Learned estimates of DFT results for real and hypothetical materials:

| compound | symmetry | method | vibrational free energy (200 K) [meV/atom] |
|---|---|---|---|
| InAu3Sc4O12 | Im-3 | ML-r2SCAN | 54.2 |
| AlIrI₃Br₃ | C2 | ML-r²SCAN+rVV10 | -11.8 |
| HgIn2Te4 | P-42m | ML-r²SCAN+rVV10 | -26.4 |
| K2Na(O2)2 | Ibam | ML-r2SCAN | 27.1 |
| KBH₄ (potassium borohydride) | Pnma | ML-r2SCAN | 170.4 |
| Sr₂Zn₂N₂O | C2/m | ML-r2SCAN | 30.7 |
| K₃GeF₇ | P4/mbm | ML-r2SCAN | 26.6 |
| RbLiTlBiF₇ | P1̄ | ML-r2SCAN | 12.8 |
| Ca₄Ni₃Ge₈Pd | R3̄m | ML-r2SCAN | 5.9 |
| Rb₃Zn₂Br₉ | P6₃/mmc | ML-r²SCAN+U+rVV10 | -30.4 |
| C₃H₁₀N₁₀O | P1̄ | ML-r²SCAN+rVV10 | 199.4 |
| Mg₃Co₂Zn₁₈ | Fd3̄m | ML-r2SCAN | 3.4 |